Neither calculated nor measured, every value below is a machine-learned model's estimate of what the named method would find. Some random noise has been added.

For reference, the ML-estimated HSE binding energy of the complex for neutral defects (energy cost of separating the pair) for a pair made of substitutional Te on the N site and substitutional Pt on the Si site in beta-trisilicon tetranitride is 6.5 eV.
Property: relaxed interfacial work of separation; system: ZrO2-terminated BaZrO3(001) covered first with 8.0 atoms/nm² of B and then with TiAl(101) (remark: this method failed a lab check: a work of adhesion's change between two substrates); ML-estimated r²SCAN+rVV10 value: 1.40 J m-2.
For reference, the ML-estimated r²SCAN segregation energy (final minus initial energy as the dopant leaves the semiconductor interior for the best interface site) for the H_i defect at the Si(001) face beneath a layer of AuCu3 (remark: an idealized interface) is -0.7 eV.
When a single Mo interstitial bound to a complex of one vacancy and one Se on adjoining lattice sites in α-Ge is treated with ML-estimated HSE, the attachment energy (one extra neutral interstitial joining a neutral cluster, positive if bound) is about 2.94 eV.
The predicted relaxed film-substrate work of separation for Co(0001) on MoSi2(001) with N at a coverage of 2/3 ML between them (remark: this method has passed no lab check, and failed one on pairs that react), using ML-estimated r²SCAN+rVV10, is 2.2 J m-2.
Property: binding energy (positive if they attract) (between neutral defects); system: B on Y's site next to interstitial Pt in cubic Y2O3 (Ia-3); ML-estimated HSE value: 3.2 eV.
Turning to In replacing Ge complexed with Te replacing O in quartz-type GeO2, the ML-estimated HSE pairing energy (neutral pair from neutral constituents, > 0 is attractive) amounts to 1.66 eV.
